Surrogate-model predictions for real and hypothetical materials:

When Ga₂Au₃Cu₂ (space group Cmcm) is calculated with ML-r²SCAN, the plasma frequency is 6.09 eV.
We ran ML-r²SCAN on Ca5Ti4 (space group C2/m) and found that its plasma frequency is 1.61 eV.
When ZrCu₂Sr₃O₉ (space group P3̄m1) is calculated with ML-r2SCAN+U, the plasma frequency is 2.04 eV.
We ran ML-r²SCAN on Zn₆FeSc₅ (space group C2/m) and found that its plasma frequency is 2.69 eV.
We ran ML-r²SCAN on Ti2Rh2Zn3 (space group C2/m) and found that its plasma frequency is 3.29 eV.
We ran ML-r²SCAN on Sn2Ni3Pt3 (space group Pmmm) and found that its plasma frequency is 2.12 eV.
When YZr4Ru5 (space group P4/mmm) is calculated with ML-r²SCAN, the plasma frequency is 4.51 eV.
When InZnGa₂ (space group Fm3̄m) is calculated with ML-r²SCAN, the plasma frequency is 9.91 eV.
When Ga₁₂MnY₄ (space group Im3̄m) is calculated with ML-r²SCAN, the plasma frequency is 3.97 eV.
We ran ML-r²SCAN on IrFeMn₂ (space group I4/mmm) and found that its plasma frequency is 3.96 eV.
We ran ML-r²SCAN on Co₄Th (space group Cmcm) and found that its plasma frequency is 2.81 eV.
We ran ML-r²SCAN on Cu₂Al₃Be₂₄Hf₂Ba₂ (space group P6₃mc) and found that its plasma frequency is 2.60 eV.
We ran ML-r²SCAN on PtSr₂As₂ (space group C2/m) and found that its plasma frequency is 2.43 eV.
We ran ML-r²SCAN on Sc₆TiZr₅ (space group Cmmm) and found that its plasma frequency is 2.69 eV.
We ran ML-r²SCAN on Zr2CoSi2 (space group Pm) and found that its plasma energy in r2SCAN is 1.88 eV.
We ran ML-r2SCAN, from the Fermi surface on SrScGe6 (space group P-6m2) and found that its mean plasma frequency is 5.49 eV.